Surrogate-model predictions:

| Formula | Symmetry | Theory | Result |
|---|---|---|---|
| La$_3$Sn$_4$As$_6$P | No. 119 | ML-r2SCAN+rVV10 | plasma frequency ω$_p$ 3.55 eV |
| Ba$_7$SrScPd$_7$N$_8$ | No. 160 | ML-r2SCAN | plasma frequency ω$_p$ 2.02 eV |
| Cs$_2$KTcAgW$_4$ | No. 11 | ML-r2SCAN | plasma frequency ω$_p$ 2.45 eV |
| Co$_8$CuIr$_{24}$Au$_3$ | No. 1 | ML-r2SCAN | plasma frequency ω$_p$ 2.89 eV |
| CaHfSn$_2$Hg$_2$ | No. 2 | ML-r2SCAN | ħω_p (r²SCAN) 2.93 eV |
| LiWS$_3$ | No. 161 | ML-r2SCAN+rVV10, from the Fermi surface | average Drude plasma frequency 2.79 eV |
| Eu$_2$Pd$_6$Ga | No. 164 | ML-r2SCAN | plasma frequency ω$_p$ 3.17 eV |
| PrFeCo$_4$ | No. 187 | ML-r2SCAN | plasma frequency ω$_p$ 3.87 eV |
| Y$_2$FeIr$_3$Ge$_4$ | No. 115 | ML-r2SCAN | plasma frequency ω$_p$ 2.80 eV |
| Zr$_{10}$Ta$_3$Ti$_2$Pd$_3$Pt$_3$ | No. 6 | ML-r2SCAN | plasma frequency ω$_p$ 2.42 eV |
| InHf$_4$N$_3$ | No. 194 | an ML model of the bands' velocities (r2SCAN, with PBEsol's spin-orbit correction) | ħω_p (r²SCAN) 2.90 eV |
| Y$_2$Sc$_2$Ir$_3$Pd | No. 123 | ML-r2SCAN | plasma frequency ω$_p$ 4.62 eV |
| Ag5Ga9TiS20 | P-1 | ML-r2SCAN, from the Fermi surface | average Drude plasma frequency 0.71 eV |
| PaPt$_2$Sn | No. 57 | ML-r2SCAN | plasma frequency ω$_p$ 2.48 eV |
| SrCoGe | No. 129 | ML-r2SCAN+rVV10 | plasma frequency ω$_p$ 2.56 eV |
| Na$_2$U$_4$Tl$_6$InTe$_{13}$ | No. 12 | ML-r2SCAN | plasma frequency ω$_p$ 0.75 eV |